Estimates, from a fitted model

Columns: ML-estimated fundamental gap [eV]; ML-estimated rigidity [gigapascals]; ML-estimated energy of formation [eV/atom]; ML-estimated highest zone-centre phonon frequency [cm⁻¹]
CsDyPd3Se9Zn 1.12, 16.4, -0.77, 280
monoclinic KEuMg0.15Ge0.85S4 (P2_1, No. 4) 1.68, 13.9, -1.40, 428
potassium erbium iodide (K3Er2I9) 3.61, 6.6, -1.62, 166
CrTa2TbRb2O9 2.72, 66, -2.98, 835
copper nickel oxide (Cu1.79Ni0.21O) 2.41, 13.0, -0.65, 616
cesium tin phosphide (CsSnP) 1.03, 14.5, -0.46, 307
strontium bismuth iron oxide (SrBi2Fe4O10) 1.93, 50.1, -1.79, 713
Zr1.08Ta0.92N3.03O0.12 1.71, 132, -1.50, 832
Si2.92Al0.08As4 1.22, 27.9, -0.14, 482
VSbFeO5 1.68, 43.4, -1.94, 875
CaIF 6.21, 15.1, -3.03, 343
Ge2Sb2O4S (R-3m) 2.07, 28.4, -1.26, 694
Nd2Ru2O5 1.07, 62, -2.43, 608
Nd2S2.76O0.24 2.68, 35.9, -2.52, 358
YAg0.95Li0.05S2 2.56, 23.0, -1.55, 325
rubidium samarium cadmium selenide (Rb3Sm3CdSe7) 2.46, 18.6, -1.76, 196
NiO2S2N2 2.39, 18.1, -0.37, 1495
cesium titanium rubidium sulfide (Cs2TiRb2S4) 3.06, 7.5, -1.54, 430
Te2As2Se (R-3m) 0.67, 21.6, -0.08, 206
Cu6PSe5Br 1.68, 21.9, -0.27, 381
lanthanum calcium phosphide (LaCa3P3) 1.09, 34.5, -1.43, 306
Na0.85K0.15FeW2O8 2.29, 36.1, -2.11, 980
cesium thulium selenide (CsTmSe2) 3.10, 23.9, -1.97, 182
CaSr2P2 (P-3m1) 2.02, 23.4, -1.26, 244
Zn0.84Hg0.16Te 1.48, 21.7, -0.51, 194
VLuS3O 1.40, 25.4, -1.84, 718
Nb6TaGdBa5O24 3.60, 58, -3.20, 894
thulium tin zirconium oxide (Tm2Sn1.83Zr0.17O7) 4.92, 93, -3.00, 769
cadmium zinc telluride (Cd0.74Zn0.26Te) 1.64, 16.1, -0.52, 172
KSc0.95In0.05Te2O6 3.98, 22.2, -2.01, 783
CoBr2O6 3.73, 15.4, -0.27, 926
MgGeO2.25S0.75 4.28, 44.3, -2.13, 781